YAg on ZnO(0001) by ML-r2SCAN → interface energy -5.09 J/m²
Ni3Si on O-terminated diamond(001) by ML-r2SCAN → interface energy -0.92 J/m²
Au5Sn on AlGaAs2(001) by ML-r2SCAN → interface energy 0.34 J/m²
diamond(110) covered by LaC2 by ML-r2SCAN → interface energy 3.74 J/m²
CdZnTe2(110) covered by CuAl by ML-r2SCAN → interface energy 1.00 J/m²
InGaP2(110) covered by Li by ML-r2SCAN → interface energy -2.92 J/m²
PdSb on O-terminated diamond(001) by ML-r2SCAN → interface energy -0.83 J/m²
AlAs(001) covered by Pd2Ge by ML-r2SCAN → interface energy 0.86 J/m²
α-Ga2O3(0001) covered by Zr3Au by ML-r2SCAN → interface energy -4.53 J/m²
BP(001) covered by Ni2Ge by ML-r2SCAN → interface energy 1.12 J/m²
GaP(001) covered by Rh2Si by ML-r2SCAN → interface energy 0.92 J/m²
InAlP2(110) covered by Ni3Sn4 by ML-r2SCAN → interface energy 0.86 J/m²
c-BN(001) covered by Nb5Si3 by ML-r2SCAN → interface energy 4.26 J/m²
Ge(001) covered by AuPb2 by ML-r2SCAN → interface energy 0.62 J/m²
diamond(001) covered by TiS by ML-r2SCAN → interface energy 3.91 J/m²
GaSb(001) covered by Rh3Se8 by ML-r2SCAN → interface energy 0.35 J/m²